Properties predicted by machine learning for real and hypothetical materials

crystal; symmetry; functional; estimated gap slope with log volume [eV]
Ba2CaTe3; Fddd; ML-r2SCAN+rVV10; 2.41
KCrTe2; R-3m; ML-r2SCAN+rVV10; -0.48